Formula & Symmetry & System & Functional & Remark & Result \\
\hline
Rh2Sn on AlP(001) & - & - & ML-DFT (r2SCAN) & - & interface energy 0.50 J m-2 \\
Ce$_{6}$OsSb$_{2}$ & P$\bar{6}$2m, hexagonal & - & ML-DFT (r2SCAN) & - & plasma frequency ω$_{p}$ 1.24 eV \\
Sr4Pt2Ag & Cm & - & ML-DFT (r2SCAN) & - & plasma frequency ω$_{p}$ 2.41 eV \\
V$_{4}$Si$_{2}$CN(01$\bar{1}$3) & P$\bar{3}$m1, trigonal & - & ML-DFT (r2SCAN) & - & workfunction 3.99 eV \\
SrSc$_{2}$S$_{4}$ & Cmcm, orthorhombic & - & ML-hybrid DFT (HSE06) & - & predicted band gap 1.80 eV \\
Ti$_{2}$Ru & Cmcm, orthorhombic & - & ML-PBEsol + spin-orbit coupling & - & electron-phonon resistivity at 300 K 20.5 μΩ·cm \\
Ac$_{4}$IrCTeI & P3m1, trigonal & - & ML-r2SCAN+D4 & - & shear modulus G 21.0 GPa \\
La$_{3}$Ag(110) & Imm2, orthorhombic & - & ML-RPBE & - & RPBE-calculated adsorption energy E$_{ads}$ for OOH 1.61 eV \\
GdTiTaO$_{6}$ & Pna2$_{1}$, orthorhombic & - & ML-r2SCAN, quasi-harmonic to first order & - & direction-averaged linear expansion coefficient α$_{L}$(300 K) computed with the r2SCAN functional 6.6 ppm/K \\
interface of ZnCdSe (Zn fraction 0.6875) with Hg$_{0.625}$Cd$_{0.375}$S$_{0.0625}$Te$_{0.9375}$, strained to CdTe (110) & - & - & ML-HSE06 + spin-orbit coupling & this method failed a lab check & valence-band offset (Zn$_{0.6875}$Cd$_{0.3125}$Se minus Hg$_{0.625}$Cd$_{0.375}$S$_{0.0625}$Te$_{0.9375}$) -0.53 eV \\
monolayer TiS3 on AuAl2(111) & - & - & ML-r2SCAN+rVV10 with HSE06 band edges & this method failed a lab check & n-type barrier height 0.13 eV \\
C$_{15}$H$_{22}$O$_{2}$ & C222$_{1}$, orthorhombic & - & ML-DFT (r2SCAN) & - & mean linear CTE at 300 K 26.1 ppm/K \\
NaAlSn5 & P1 & - & ML-DFT (r2SCAN) & - & high-frequency dielectric constant ε$_{∞}$ 19.6 \\
PtZn(101) & P4/mmm, tetragonal & - & ML-DFT (r2SCAN) & - & workfunction 4.99 eV \\
ZrSc$_{2}$Ti$_{2}$NbC$_{4}$ & P4mm, tetragonal & - & ML-DFT (r2SCAN) & - & K$_{0}$ 158 GPa \\
Mo(111)–WSe$_{2}$ monolayer interface & - & - & ML-r2SCAN+rVV10 with HSE06 band edges & this method failed a lab check & n-type barrier height 0.68 eV \\
Ca3Al3Si3C3N5 & R3m & - & ML-DFT (r2SCAN) & - & m$_{h}$ 0.85 m_0 \\
Ta$_{16.7}$Al$_{9.6}$Si$_{5.8}$O$_{67.8}$ glass & - & - & ML-DFT (r2SCAN) & a learned potential made the glass & zero-frequency dielectric constant 10.7 \\
amorphous Se73Al27 oxide & - & - & ML-hybrid DFT (HSE06) & a learned potential made the glass & predicted E$_{g}$ (with band tails) 4.53 eV \\
Al$_{15.4}$Ti$_{10.4}$Si$_{10.1}$O$_{64.1}$ glass & - & - & ML-DFT (r2SCAN) & a learned potential made the glass & predicted E$_{g}$ (with band tails) 3.08 eV \\
Ac$_{3}$Al$_{5}$O$_{12}$ & Ia$\bar{3}$d, cubic & - & ML-DFT (r2SCAN) & - & m$_{h}$ 3.02 m_0 \\
Cs$_{2}$P$_{2}$Se$_{6}$ & Immm, orthorhombic & Cs_P + P_Cs antisite pair, charge: 0 & ML-r2SCAN+rVV10 & - & antisite pair formation energy (nearby sites) 3.65 eV \\
Ta$_{15.8}$Nb$_{11.7}$Ba$_{1.8}$O$_{70.7}$ glass & - & - & ML-r2SCAN+rVV10 & a learned potential made the glass & mass density (ρ) 6.03 g/cm³ \\
Al4TiO8 & C2/m & N on O's site & ML-hybrid DFT (HSE06) & further charges may be stable & acceptor ionization energy (1-/0) 1.87 eV \\
Zr$_{6}$Zn$_{2}$GaAu$_{7}$ & I4, tetragonal & - & ML-DFT (r2SCAN) & - & plasma frequency ω$_{p}$ 2.82 eV \\
ZrSiTe–MoTe$_{2}$ monolayer interface & - & - & ML-r2SCAN+rVV10 & - & unrelaxed work of adhesion 0.29 J m-2 \\
P63mc ZnO(10-10) on R-3m LaCuO2(01-12) & - & - & ML-r2SCAN+rVV10 with HSE06 band edges & - & valence-band offset (ZnO minus LaCuO$_{2}$) -0.84 eV \\
F-terminated diamond(111) covered by Nb & - & - & ML-r2SCAN with HSE06 band edges & this method failed a lab check & n-type barrier height 0.75 eV \\
BaBeGeO4 & Pna21 & Be and Ge on each other's sites, charge: 0 & ML-r2SCAN+rVV10 & - & antisite pair formation energy (nearby sites) 1.50 eV \\
Ag$_{5}$MgSe$_{4}$ & Immm, orthorhombic & - & ML-DFT (r2SCAN) & - & plasma frequency ω$_{p}$ 2.81 eV \\
Li3MgZrSb3W4O24 & P2 & - & ML-DFT (r2SCAN) & without LO-TO splitting & maximum zone-center phonon frequency (no LO-TO splitting) 921 cm⁻¹ \\
Zr$_{22.4}$La$_{6.5}$Hf$_{5.5}$O$_{65.6}$ glass & - & - & ML-r2SCAN with HSE06's shift & a learned potential made the glass; this method failed a lab check & predicted optical band gap (Tauc) 5.19 eV \\